Estimated by a model fitted to DFT

cubic ZrO₂(110) covered by cubic Cu₃Au(110) by ML-estimated r2SCAN+rVV10 (remark: this method failed a lab check: work of separation) => work of separation 1.9 J/m²
cubic SrMg(111) covered by cementite-type Cr₃C(010) by ML-estimated r2SCAN+rVV10 => work of separation 2.6 J/m²
tetragonal Ca₄As₂O(001) covered by cubic ZrN(100) by ML-estimated r2SCAN+rVV10 (remark: this method failed a lab check: work of separation) => work of separation 0.9 J/m²
CaF2-type NiSi₂(110) covered by orthorhombic Y₃Ge₅(001) by ML-estimated r2SCAN+rVV10 => work of separation 1.6 J/m²
cubic Si(111) covered by rhombohedral Bi(011̄2) by ML-estimated r2SCAN+rVV10 (remark: this method failed a lab check: work of separation) => work of separation 1.8 J/m²
tetragonal MgSiAs₂(101) covered by cubic ZnGa₂O₄(100) by ML-estimated r2SCAN+rVV10 => work of separation 1.7 J/m²
Pnnm NiSb2(101) on P-4m2 InGaSb2(001) [zincblende (100)] by ML-estimated r2SCAN+rVV10 (remark: this method failed a lab check: work of separation) => work of separation 1.1 J/m²
hexagonal ZnS(0001)B covered by rhombohedral YOF(0001) by ML-estimated r2SCAN+rVV10 => work of separation 0.4 J/m²
monoclinic Ir₄Si₅(001) covered by hexagonal V₂AlC(0001) by ML-estimated r2SCAN+rVV10 => work of separation 4.6 J/m²
cubic Ti₂C(100) covered by body-centered cubic Na(100) by ML-estimated r2SCAN+rVV10 => work of separation 0.9 J/m²
orthorhombic ZnSb(001) covered by rhombohedral Ba₃Nb₂O₈(011̄2) by ML-estimated r2SCAN+rVV10 => work of separation 0.6 J/m²
NaCl-type TbAs(100) covered by bct In(101) by ML-estimated r2SCAN+rVV10 => work of separation 0.8 J/m²
anti-K2NiF4-type Ca₄Bi₂O(001) covered by rhombohedral BaGeF₆(112̄0) by ML-estimated r2SCAN+rVV10 => work of separation 0.5 J/m²
Im-3m W(110) on I41md NbP(001) by ML-estimated r2SCAN+rVV10 => work of separation 4.9 J/m²
orthorhombic YAlO₃(110) covered by hexagonal FeSn(0001) by ML-estimated r2SCAN+rVV10 (remark: this method failed a lab check: work of separation) => work of separation 0.9 J/m²
C15 PrPt₂(110) covered by hexagonal YSi₂(101̄0) by ML-estimated r2SCAN+rVV10 => work of separation 3.2 J/m²
Fd-3m SrPd2(100) on Pm-3m RbAu(110) by ML-estimated r2SCAN+rVV10 (remark: this method failed a lab check: work of separation) => work of separation 1.2 J/m²
tetragonal WB(001) covered by face-centered cubic Pd(100) by ML-estimated r2SCAN+rVV10 => work of separation 4.3 J/m²
hexagonal CdS(101̄0) covered by tetragonal Mn₂Au(001) by ML-estimated r2SCAN+rVV10 (remark: this method failed a lab check: work of separation) => work of separation 1.4 J/m²
rhombohedral PdCoO₂(011̄5) covered by hexagonal NbSi₂(0001) by ML-estimated r2SCAN+rVV10 => work of separation 3.4 J/m²
orthorhombic OsP₂(001) covered by hexagonal Sc₅Ge₃(101̄0) by ML-estimated r2SCAN+rVV10 (remark: this method failed a lab check: work of separation) => work of separation 3.6 J/m²
tetragonal BaNb₄O₆(001) covered by hexagonal MgB₂(101̄1) by ML-estimated r2SCAN+rVV10 => work of separation 1.3 J/m²
Pm-3m AuZn(111) on Cmc21 Ag5SbS4(010) by ML-estimated r2SCAN+rVV10 (remark: this method failed a lab check: work of separation) => work of separation 1.1 J/m²
Pm-3m ScRh3(110) on P63/mmc Ti(10-11) by ML-estimated r2SCAN+rVV10 => work of separation 5.7 J/m²
body-centered cubic Na(111) covered by 3C-Ag(111) by ML-estimated r2SCAN+rVV10 => work of separation 1.1 J/m²
pyrite-type PdSb₂(111) covered by Cu3Au-type HfIr₃(111) by ML-estimated r2SCAN+rVV10 => work of separation 3 J/m²
orthorhombic CsCuO(100) covered by hexagonal Na₃Sb(101̄0) by ML-estimated r2SCAN+rVV10 => work of separation 0.4 J/m²
cubic MnSe(100) covered by CsCl-type HoMg(100) by ML-estimated r2SCAN+rVV10 (remark: this method failed a lab check: work of separation) => work of separation 2.2 J/m²
cubic LaNi₂(111) covered by hexagonal LaGa₂(0001) by ML-estimated r2SCAN+rVV10 => work of separation 2.3 J/m²
tetragonal Mo₂N(001) covered by orthorhombic NbB(001) by ML-estimated r2SCAN+rVV10 => work of separation 4.1 J/m²
tetragonal BaTiO₃(100) covered by full-Heusler Co₂FeSi(110) by ML-estimated r2SCAN+rVV10 (remark: this method failed a lab check: work of separation) => work of separation 1.9 J/m²
tetragonal Ir₃Si(001) covered by hexagonal Hf(0001) by ML-estimated r2SCAN+rVV10 => work of separation 6.2 J/m²